ML-r2SCAN predicts that Fe59Co28Hf7W6 metallic glass (remark: a learned potential made the glass) has a formation energy of 0.10 eV/atom.

ML-r²SCAN+rVV10 with HSE06 band edges predicts that a rhombohedral RbNdSe2(0001)/cubic ZnSe(110) stack (remark: 4f levels left out) has a valence offset (film less substrate) of 2.60 eV.